Machine-learning estimates, not calculations

α-Al2O3 (R-3c), P on Al's site next to Te on O's site by surrogate HSE06 hybrid DFT => binding energy Eb (energy cost of separating the pair) for (P(Al)–Te(O)) (q = +5) from P(Al) (q = +2) + Te(O) (q = +3) -1.13 eV
zinc-blende SiGe, complex formed by Li substituting for Si and N substituting for Si (Li(Si)–N(Si)), ordered alloy by ML-predicted HSE06 hybrid DFT => binding energy Eb (energy cost of separating the pair) for (Li(Si)–N(Si)) (q = -1) from Li(Si) (q = -1) + N(Si) (q = 0) 1.1 eV
Ge, complex formed by the H interstitial and the Li interstitial (H(i)–Li(i)) by ML-HSE06 hybrid DFT => binding energy Eb (energy cost of separating the pair) for (H(i)–Li(i)) (q = 0) from H(i) (q = -1) + Li(i) (q = +1) 0.92 eV
GaAs, complex formed by Al substituting for Ga and Se substituting for As (Al(Ga)–Se(As)) by surrogate HSE06 hybrid DFT => binding energy Eb (energy cost of separating the pair) for n-type limit, EF = Ec 0.03 eV
monoclinic Ga2O3, complex formed by P substituting for O and the N interstitial (P(O)–N(i)) by ML-predicted HSE06 hybrid DFT => binding energy Eb (energy cost of separating the pair) for (P(O)–N(i)) (q = -2) from P(O) (q = -1) + N(i) (q = -1) -0.1 eV
o-HfO2 (Pca2_1, No. 29), complex formed by Lu substituting for Hf and the Fe interstitial (Lu(Hf)–Fe(i)) by surrogate HSE06 hybrid DFT => binding energy Eb (energy cost of separating the pair) for (Lu(Hf)–Fe(i)) (q = +2) from Lu(Hf) (q = -1) + Fe(i) (q = +3) 0.74 eV
beta-Si3N4 (P63/m), Ga on Si's site next to Zr on Si's site by estimated HSE06 hybrid DFT => binding energy Eb (energy cost of separating the pair) for (Ga(Si)–Zr(Si)) (q = 0) from Ga(Si) (q = 0) + Zr(Si) (q = 0) 0.08 eV
GaSb, complex formed by Mg substituting for Ga and the Cu interstitial (Mg(Ga)–Cu(i)) by ML-predicted HSE06 hybrid DFT => binding energy Eb (energy cost of separating the pair) for n-type limit, EF = Ec 0.37 eV
baddeleyite (ZrO2), complex formed by Zn substituting for Zr and Zn substituting for Zr (Zn(Zr)–Zn(Zr)) by ML-HSE06 hybrid DFT => binding energy Eb (energy cost of separating the pair) for (Zn(Zr)–Zn(Zr)) (q = -4) from Zn(Zr) (q = -2) + Zn(Zr) (q = -2) -0.48 eV
GaN, complex formed by Sn substituting for Ga and the O interstitial (Sn(Ga)–O(i)) by estimated HSE06 hybrid DFT => binding energy Eb (energy cost of separating the pair) for EF = Ev + Eg/2 -0.04 eV
α-quartz SiO2, complex formed by Sb substituting for Si and the F interstitial (Sb(Si)–F(i)) by estimated HSE06 hybrid DFT => binding energy Eb (energy cost of separating the pair) for EF = Ev + Eg/2 2.09 eV
Si, complex formed by a Pt substitutional and the Mn interstitial (Pt(Si)–Mn(i)) by ML-HSE06 hybrid DFT => binding energy Eb (energy cost of separating the pair) for (Pt(Si)–Mn(i)) (q = 0) from Pt(Si) (q = -1) + Mn(i) (q = +1) 1.45 eV
tetragonal rutile SnO2, complex formed by C substituting for O and Se substituting for O (C(O)–Se(O)) by ML-estimated HSE06 hybrid DFT => binding energy Eb (energy cost of separating the pair) for (C(O)–Se(O)) (q = +6) from C(O) (q = +6) + Se(O) (q = 0) 0.87 eV
InGaZnO4 (P2/m), Sn on In's site next to interstitial H, an ordered alloy by estimated HSE06 hybrid DFT => binding energy Eb (energy cost of separating the pair) for (Sn(In)–H(i)) (q = +2) from Sn(In) (q = +1) + H(i) (q = +1) -0.39 eV
ZnO, complex formed by Sc substituting for Zn and the Mn interstitial (Sc(Zn)–Mn(i)) by ML-predicted HSE06 hybrid DFT => binding energy Eb (energy cost of separating the pair) for neutral pair from neutral constituents 0.21 eV
2H-WSe2 (P6_3/mmc, No. 194), complex formed by Na substituting for W and Ti substituting for W (Na(W)–Ti(W)) by estimated HSE06 hybrid DFT => binding energy Eb (energy cost of separating the pair) for p-type limit, EF = Ev 1 eV
molybdenite (MoS2) (P6_3/mmc, No. 194), complex formed by Fe substituting for Mo and O substituting for S (Fe(Mo)–O(S)) by estimated HSE06 hybrid DFT => binding energy Eb (energy cost of separating the pair) for p-type limit, EF = Ev 0.01 eV
HfZrO4 (Pc), Sb on Hf's site next to Ta on Hf's site, an ordered alloy by estimated HSE06 hybrid DFT => binding energy Eb (energy cost of separating the pair) for (Sb(Hf)–Ta(Hf)) (q = -2) from Sb(Hf) (q = -1) + Ta(Hf) (q = -1) 0.05 eV
3C-SiC (F-43m, No. 216), complex formed by As substituting for C and the Cr interstitial (As(C)–Cr(i)) by surrogate HSE06 hybrid DFT => binding energy Eb (energy cost of separating the pair) for p-type limit, EF = Ev -1 eV
bixbyite In2O3, complex formed by As substituting for O and Cl substituting for O (As(O)–Cl(O)) by ML-HSE06 hybrid DFT => binding energy Eb (energy cost of separating the pair) for neutral pair from neutral constituents 1.16 eV
rhombohedral LaAlO3 (R-3c, No. 167), complex formed by Al on the O site and Ta substituting for Al (Al(O)–Ta(Al)) by ML-estimated HSE06 hybrid DFT => binding energy Eb (energy cost of separating the pair) for EF = Ev + Eg/2 -0.57 eV
cubic Cu2O (Pn-3m, cubic), boron at the copper position paired with chlorine at the oxygen position by ML-predicted HSE06 hybrid DFT => binding energy Eb (energy cost of separating the pair) for EF = Ev + Eg/2 0.95 eV
C-type Y2O3, complex formed by F substituting for O and Ni substituting for Y (F(O)–Ni(Y)) by estimated HSE06 hybrid DFT => binding energy Eb (energy cost of separating the pair) for (F(O)–Ni(Y)) (q = 0) from F(O) (q = +1) + Ni(Y) (q = -1) 0.79 eV
MgO (Fm-3m), Ga on Mg's site next to interstitial Be by ML-HSE06 hybrid DFT => binding energy Eb (energy cost of separating the pair) for (Ga(Mg)–Be(i)) (q = +3) from Ga(Mg) (q = +1) + Be(i) (q = +2) -0.74 eV
GaP, complex formed by As substituting for Ga and Te substituting for P (As(Ga)–Te(P)) by ML-predicted HSE06 hybrid DFT => binding energy Eb (energy cost of separating the pair) for EF = Ev + Eg/2 0.42 eV
AlN, complex formed by W substituting for Al and the H interstitial (W(Al)–H(i)) by ML-predicted HSE06 hybrid DFT => binding energy Eb (energy cost of separating the pair) for (W(Al)–H(i)) (q = +1) from W(Al) (q = 0) + H(i) (q = +1) 2.14 eV
ZrSiO4 (I4_1/amd, No. 141), complex formed by Sb substituting for Zr and the Be interstitial (Sb(Zr)–Be(i)) by ML-estimated HSE06 hybrid DFT => binding energy Eb (energy cost of separating the pair) for p-type limit, EF = Ev -0.76 eV
tetragonal SrTiO3 (I4/mcm, No. 140), complex formed by Ca substituting for Ti and Li substituting for Sr (Ca(Ti)–Li(Sr)) by surrogate HSE06 hybrid DFT => binding energy Eb (energy cost of separating the pair) for (Ca(Ti)–Li(Sr)) (q = -3) from Ca(Ti) (q = -2) + Li(Sr) (q = -1) 0.12 eV
CuAu-I ordered InGaAs2 (P-4m2, No. 115), complex formed by Li substituting for In and Nb substituting for In (Li(In)–Nb(In)), ordered alloy by ML-predicted HSE06 hybrid DFT => binding energy Eb (energy cost of separating the pair) for n-type limit, EF = Ec 0.46 eV